* amorphous Al62P22Co16 oxide: ML-r2SCAN with HSE06's shift (remark: a learned potential made the glass; this method failed a lab check) estimated Tauc band gap 4.80 eV
* amorphous Ge27In45Si28: ML-r2SCAN with HSE06's shift (remark: a learned potential made the glass; this method failed a lab check) estimated Tauc band gap 0.54 eV
* amorphous In30Ge10S60: ML-r2SCAN with HSE06's shift (remark: a learned potential made the glass; this method failed a lab check) estimated Tauc band gap 1.81 eV
* melt-quenched amorphous 75SiO2-20.8CaO-4.2Al2O3 (mol%): ML-r2SCAN with HSE06's shift (remark: a learned potential made the glass; this method failed a lab check) estimated Tauc band gap 6.81 eV
* melt-quenched amorphous 51.5SiO2-25.8HfO2-11.7B2O3-11Al2O3 (mol%): ML-r2SCAN with HSE06's shift (remark: a learned potential made the glass; this method failed a lab check) estimated Tauc band gap 6.26 eV
* melt-quenched amorphous Si33S55Sn12: ML-r2SCAN with HSE06's shift (remark: a learned potential made the glass; this method failed a lab check) estimated Tauc band gap 2.23 eV
* melt-quenched amorphous 88.9SiO2-7.2B2O3-3.9Al2O3 (mol%): ML-r2SCAN with HSE06's shift (remark: a learned potential made the glass; this method failed a lab check) estimated Tauc band gap 7.81 eV
* melt-quenched amorphous 83SiO2-11.7Y2O3-5.3B2O3 (mol%): ML-r2SCAN with HSE06's shift (remark: a learned potential made the glass; this method failed a lab check) estimated Tauc band gap 6.68 eV
* melt-quenched amorphous 35.1Al2O3-64.9BaO (mol%): ML-r2SCAN with HSE06's shift (remark: a learned potential made the glass; this method failed a lab check) estimated Tauc band gap 4.90 eV
* melt-quenched amorphous 62.8HfO2-19.2La2O3-9Ta2O5-9SiO2 (mol%): ML-r2SCAN with HSE06's shift (remark: a learned potential made the glass; this method failed a lab check) estimated Tauc band gap 5.25 eV
* amorphous La41Hf31Zr19Si9 oxide: ML-r2SCAN with HSE06's shift (remark: a learned potential made the glass; this method failed a lab check) estimated Tauc band gap 5.42 eV
* melt-quenched amorphous La0.51Al0.25Sc0.24O0.896N0.403: ML-r2SCAN with HSE06's shift (remark: a learned potential made the glass; this method failed a lab check) estimated Tauc band gap 3.44 eV